Machine-learning estimates, not calculations

sapphire (Al₂O₃), Y(Al)-Li(Al) by ML-estimated HSE (remark: shallow levels aren't counted) => transition level ε(0/-1) measured from the VBM 1.4 eV
tetragonal SrTiO₃ (I4/mcm, tetragonal), F(O)-Be(Sr) by ML-HSE (remark: shallow levels aren't counted) => transition level ε(+2/+1) measured from the VBM 0.43 eV
HfO2 (Pca21), In on Hf's site next to interstitial Mn by ML-predicted HSE (remark: shallow levels aren't counted) => transition level ε(-1/-2) measured from the VBM 4.74 eV
alpha-BeO, C(O)-C(Be) by ML-HSE => E_bind ((C(Be)-C(O))′′ from C(Be)× + C(O)′′, isolated defects minus complex) 3.37 eV
4H-SiC (P6₃mc, hexagonal), V(Si)-P(Si) by ML-HSE => E_bind (neutral defects, isolated defects minus complex) 2.51 eV
α-quartz SiO₂, Fe(Si)-C(O) by estimated HSE (remark: shallow levels aren't counted) => transition level ε(-2/-3) measured from the VBM 6.41 eV
wurtzite GaN (P6₃mc, hexagonal), Beᵢ-K(Ga) by ML-predicted HSE (remark: shallow levels aren't counted) => transition level ε(+2/+1) measured from the VBM 0.02 eV
wurtzite AlN (P63mc), Cl on N's site next to O on N's site by ML-estimated HSE => E_bind ((Cl(N)-O(N))••• from Cl(N)•• + O(N)•, isolated defects minus complex) -0.94 eV